Estimates for ideal, clean interfaces

Task: estimate the surrogate r²SCAN+rVV10 result for TmTl(100) [Pm-3m] on a magnesium scandium sulfide (100) [Fd-3m] substrate (remark: this method failed a lab check: work of separation).
Answer: interface separation energy 2.1 J/m^2

Q: What does surrogate r²SCAN+rVV10 give for gold(111) [Fm-3m] on a PtSb(10-11) [P6<sub>3</sub>/mmc] substrate?
A: The interface separation energy is 1.9 J/m^2.

Task: estimate the surrogate r²SCAN+rVV10 result for Pm-3m Ca3SnO(110) on P21/c SrBiO3(010).
Answer: interface separation energy 2.2 J/m^2

Task: estimate the surrogate r²SCAN+rVV10 result for Pd<sub>3</sub>S(110) [Cmcm] on a NdCd(110) [Pm-3m] substrate.
Answer: interface separation energy 3.4 J/m^2

Task: estimate the surrogate r²SCAN+rVV10 result for TmTl(110) [Pm-3m] on a tungsten ditelluride (001) [Pmn2<sub>1</sub>] substrate.
Answer: interface separation energy 1.1 J/m^2

Q: What does surrogate r²SCAN+rVV10 give for Fd-3m TiW(110) [bcc (110)] on Pm-3m ScPd3(110)?
A: The interface separation energy is 4.3 J/m^2.

Q: What does surrogate r²SCAN+rVV10 give for Cu(111) on CdF2(111) (fluorite structure) (remark: this method failed a lab check: a work of adhesion's change between two substrates)?
A: The work of interfacial separation per unit area is 0.8 J/m^2.

Task: estimate the surrogate r²SCAN+rVV10 result for tantalum(110) [Im-3m] on a BaAu<sub>2</sub>O<sub>4</sub>(112) [I4<sub>1</sub>/a] substrate (remark: this method failed a lab check: work of separation).
Answer: interface separation energy 6.5 J/m^2

Q: What does surrogate r²SCAN+rVV10 give for tin(101) [I4<sub>1</sub>/amd] on a rhodium monotelluride (10-10) [P6<sub>3</sub>/mmc] substrate?
A: The interface separation energy is 1.3 J/m^2.

Task: estimate the surrogate r²SCAN+rVV10 result for Ti<sub>2</sub>GaN(0001) [P6<sub>3</sub>/mmc] on a dititanium carbide (111) [Fd-3m] substrate.
Answer: interface separation energy 5.6 J/m^2

Task: estimate the surrogate r²SCAN+rVV10 result for osmium(0001) deposited on hafnium disilicide (101) (C49 structure) (remark: this method has passed no lab check, and failed one on pairs that react).
Answer: work of interfacial separation per unit area 4 J/m^2

Task: estimate the surrogate r²SCAN+rVV10 result for Pm-3m Ca3PN(100) on Fd-3m Ge(100).
Answer: interface separation energy 1.9 J/m^2

Task: estimate the surrogate r²SCAN+rVV10 result for protactinium(101) [I4/mmm] on a strontium fluoride (111) [Fm-3m] substrate (remark: this method failed a lab check: work of separation).
Answer: interface separation energy 0.9 J/m^2

Q: What does surrogate r²SCAN+rVV10 give for P42/mnm MgSb2O6(001) on I41/amd HfSiO4(101)?
A: The interface separation energy is 1.7 J/m^2.

Q: What does surrogate r²SCAN+rVV10 give for Mg<sub>2</sub>NF(101) [I4<sub>1</sub>/amd] on a manganese telluride (0001) [P6<sub>3</sub>/mmc] substrate?
A: The interface separation energy is 0.5 J/m^2.

Task: estimate the surrogate r²SCAN+rVV10 result for Nb<sub>3</sub>Te(100) [Pm-3n] on a SrSn<sub>2</sub>As<sub>2</sub>(0001) [R-3m] substrate.
Answer: interface separation energy 1.9 J/m^2

Q: What does surrogate r²SCAN+rVV10 give for Im-3m Cs(110) on P6/mmm TaB2(0001)?
A: The interface separation energy is 1.3 J/m^2.

Task: estimate the surrogate r²SCAN+rVV10 result for AlGaN<sub>2</sub>(100) [Pmc2<sub>1</sub>] [wurtzite (11-20)] on a zinc germanium phosphide (100) [I-42d] substrate.
Answer: interface separation energy 1.7 J/m^2

Task: estimate the surrogate r²SCAN+rVV10 result for copper disulfide (100) [Pa-3] on a RbLuO<sub>2</sub>(0001) [R-3m] substrate (remark: this method failed a lab check: work of separation).
Answer: interface separation energy 0.5 J/m^2

Task: estimate the surrogate r²SCAN+rVV10 result for P4/nmm LaOF(001) on P4/nmm PbClF(001).
Answer: interface separation energy 0.9 J/m^2

Q: What does surrogate r²SCAN+rVV10 give for molybdenum(100) [Im-3m] on a hafnium oxide (100) [Pca2<sub>1</sub>] substrate (remark: this method failed a lab check: work of separation)?
A: The interface separation energy is 2.3 J/m^2.

Q: What does surrogate r²SCAN+rVV10 give for Cu<sub>3</sub>Au(111) [Pm-3m] on a titanium dioxide (101) [P4<sub>2</sub>/mnm] substrate (remark: this method failed a lab check: work of separation)?
A: The interface separation energy is 1.2 J/m^2.

Task: estimate the surrogate r²SCAN+rVV10 result for nickel nitride (0001) [P6<sub>3</sub>22] on a scandium chloride (0001) [R-3] substrate (remark: this method failed a lab check: work of separation).
Answer: interface separation energy 0.5 J/m^2

Q: What does surrogate r²SCAN+rVV10 give for silica(01-11) [P3<sub>2</sub>21] on a magnesium metavanadate (001) [C2/m] substrate?
A: The interface separation energy is 1.6 J/m^2.

Q: What does surrogate r²SCAN+rVV10 give for Im-3m Mo(111) on P63/mmc Hf(0001)?
A: The interface separation energy is 4.4 J/m^2.

Task: estimate the surrogate r²SCAN+rVV10 result for Pnma Ir3Si4(100) on P63/mmc Ti(10-10).
Answer: interface separation energy 4.5 J/m^2

Task: estimate the surrogate r²SCAN+rVV10 result for Zn<sub>2</sub>PN<sub>3</sub>(100) [Cmc2<sub>1</sub>] on a SrMg<sub>2</sub>Sb<sub>2</sub>(0001) [P-3m1] substrate.
Answer: interface separation energy 1.1 J/m^2

Task: estimate the surrogate r²SCAN+rVV10 result for Ag<sub>2</sub>GeS<sub>3</sub>(100) [Cmc2<sub>1</sub>] on a SrMg<sub>2</sub>Bi<sub>2</sub>(10-11) [P-3m1] substrate.
Answer: interface separation energy 0.7 J/m^2

Task: estimate the surrogate r²SCAN+rVV10 result for sodium(100) [Im-3m] on a hafnium nitride (100) [Fm-3m] substrate.
Answer: interface separation energy 0.6 J/m^2

Q: What does surrogate r²SCAN+rVV10 give for Cu<sub>3</sub>Au(110) [Pm-3m] on a lanthanum monosulfide (100) [Fm-3m] substrate?
A: The interface separation energy is 1.7 J/m^2.

Task: estimate the surrogate r²SCAN+rVV10 result for Cmcm VB(010) on Pnma PbBr2(100) (remark: this method failed a lab check: work of separation).
Answer: interface separation energy 1.2 J/m^2

Task: estimate the surrogate r²SCAN+rVV10 result for Fm-3m Ag(100) on C2/c LiTa3O8(110) (remark: this method failed a lab check: work of separation).
Answer: interface separation energy 0.6 J/m^2